double-layer Al2S3 was studied in ML-r²SCAN+rVV10 (remark: this method failed a lab check), where its work of adhesion (Wad) equals 0.322 J/m2.